Machine-learning estimates, not calculations

Ca<sub>4</sub>As<sub>2</sub>O (001)/Ba<sub>2</sub>OTe (001) stack
functional: ML-r²SCAN+rVV10
work of separation: 0.38 J m-2

TaC (100)/tetragonal ZrO<sub>2</sub> (001) stack
functional: ML-r²SCAN+rVV10
remark: this method failed a lab check: work of separation
work of separation: 1.91 J m-2

Pd(001) on LaAlO3(10−10) (rhombohedral perovskite structure)
functional: ML-r²SCAN+rVV10
remark: this method failed a lab check: a work of adhesion's change between two substrates
work of separation: 1.24 J m-2

Ti<sub>2</sub>AlN (0001)/NiTe<sub>2</sub> (0001) stack
functional: ML-r²SCAN+rVV10
work of separation: 2.99 J m-2

Pnma NiGe(101) on P4/mbm Hf3Ge2(100)
functional: ML-r²SCAN+rVV10
work of separation: 3.3 J m-2

Pt (100)/ScPt (110) stack
functional: ML-r²SCAN+rVV10
work of separation: 4.74 J m-2

IrGe<sub>4</sub> (0001)/Cs<sub>2</sub>SnCl<sub>6</sub> (111) stack
functional: ML-r²SCAN+rVV10
remark: this method failed a lab check: work of separation
work of separation: 0.25 J m-2

LaMg<sub>3</sub> (111)/Mg<sub>3</sub>Sb<sub>2</sub> (0001) stack
functional: ML-r²SCAN+rVV10
remark: this method failed a lab check: work of separation
work of separation: 1.41 J m-2

Ru<sub>4</sub>Si<sub>3</sub> (010)/SiO<sub>2</sub> (101) (P4<sub>1</sub>2<sub>1</sub>2) stack
functional: ML-r²SCAN+rVV10
remark: this method failed a lab check: work of separation
work of separation: 2.19 J m-2

K(110) on Mo2B(101) (CuAl2 structure)
functional: ML-r²SCAN+rVV10
remark: this method has passed no lab check, and failed one on pairs that react
work of separation: 1.11 J m-2

Sc<sub>2</sub>C (0001)/Bi<sub>2</sub>O<sub>2</sub>Te (112) stack
functional: ML-r²SCAN+rVV10
remark: this method failed a lab check: work of separation
work of separation: 4.05 J m-2

Ti<sub>3</sub>AlC<sub>2</sub> (0001)/MgAu (110) stack
functional: ML-r²SCAN+rVV10
work of separation: 3.27 J m-2

TaN (11-20) (P-6m2)/ThRh<sub>3</sub> (111) stack
functional: ML-r²SCAN+rVV10
work of separation: 4.36 J m-2

V<sub>2</sub>GaC (10-10)/Hf (10-11) stack
functional: ML-r²SCAN+rVV10
work of separation: 3.27 J m-2

P63/mmc PdTe(10-10) on Pnma LaScO3(100)
functional: ML-r²SCAN+rVV10
remark: this method failed a lab check: work of separation
work of separation: 0.71 J m-2

Ag<sub>2</sub>F (10-10)/tetragonal GeO<sub>2</sub> (100) stack
functional: ML-r²SCAN+rVV10
remark: this method failed a lab check: work of separation
work of separation: 0.69 J m-2

Ta<sub>5</sub>Ge<sub>3</sub> (110)/Mo<sub>3</sub>Ge (100) stack
functional: ML-r²SCAN+rVV10
work of separation: 4.72 J m-2

Nb<sub>2</sub>B<sub>3</sub> (010)/AgInS<sub>2</sub> (110) stack
functional: ML-r²SCAN+rVV10
remark: this method failed a lab check: work of separation
work of separation: 2.47 J m-2

P3121 GaPO4(10-12) on P63/mmc AgCoO2(0001)
functional: ML-r²SCAN+rVV10
work of separation: 1.39 J m-2

CaTi<sub>2</sub>O<sub>4</sub> (001)/Ta<sub>2</sub>Si (101) stack
functional: ML-r²SCAN+rVV10
work of separation: 2.5 J m-2

P63/mmc Zr(0001) on I-42d ZnGeAs2(100)
functional: ML-r²SCAN+rVV10
remark: this method failed a lab check: work of separation
work of separation: 2.92 J m-2

I-4 Ni3P(110) on Pm-3n V3Sb(110)
functional: ML-r²SCAN+rVV10
work of separation: 4.67 J m-2

Fm-3m TiC(100) on Pm-3m TbMg(100)
functional: ML-r²SCAN+rVV10
work of separation: 2.39 J m-2

BaTe (100)/Bi<sub>2</sub>OS<sub>2</sub> (001) stack
functional: ML-r²SCAN+rVV10
work of separation: 0.37 J m-2

Zr<sub>5</sub>Si<sub>3</sub> (10-10)/Sc<sub>3</sub>InN (110) stack
functional: ML-r²SCAN+rVV10
work of separation: 2.71 J m-2

P4/mmm CuAu(110) on P6/mmm SrPd5(10-10)
functional: ML-r²SCAN+rVV10
work of separation: 2.92 J m-2

P3121 IrGe4(10-11) on Pm-3m MgPd(100)
functional: ML-r²SCAN+rVV10
work of separation: 2.89 J m-2

KSnAs (10-10)/LaSeF (10-10) stack
functional: ML-r²SCAN+rVV10
work of separation: 0.48 J m-2

δ-NbN (100)/MgAg (100) stack
functional: ML-r²SCAN+rVV10
work of separation: 1.31 J m-2

Sn (101)/TiAl (101) stack
functional: ML-r²SCAN+rVV10
work of separation: 2.16 J m-2

TiRe (100)/PaN (100) stack
functional: ML-r²SCAN+rVV10
work of separation: 4.35 J m-2

VIr<sub>3</sub> (110)/In (001) stack
functional: ML-r²SCAN+rVV10
work of separation: 3.51 J m-2